# Values estimated by a neural network for materials that may not exist (not calculations)

At the ML-r²SCAN+rVV10 level, Sr4VSe3 (space group Cmmm, no. 65) shows a mean interband ε2 from 800 to 2500 nm of 4.9.
At the ML-r²SCAN+rVV10 level, Nd3GeTe2 (space group Fddd, no. 70) shows a mean interband ε2 from 800 to 2500 nm of 3.4.
At the ML-r2SCAN meta-GGA level, LaY3In4Ga8Pt4 (space group Cmme, no. 67) shows a mean interband ε2 from 800 to 2500 nm of 35.9.
At the ML-r2SCAN meta-GGA level, Zr5Rh4Sc (space group P4/mmm, no. 123) shows a mean interband ε2 from 800 to 2500 nm of 45.3.
According to ML-r2SCAN meta-GGA, Zr6Si2P (space group P-62m, no. 189) has a mean interband ε2 from 800 to 2500 nm of 36.0.
According to ML-r2SCAN meta-GGA, Ba8La8YP2Pt (space group Pccm) has a mean interband ε2 from 800 to 2500 nm of 31.2.
According to ML-r2SCAN meta-GGA, Mg3Sc3GaAg3 (space group P-42m, no. 111) has a mean interband ε2 from 800 to 2500 nm of 38.3.
At the ML-r2SCAN meta-GGA level, Ca4Pd2Cu5 (space group P2/m, no. 10) shows a mean interband ε2 from 800 to 2500 nm of 25.2.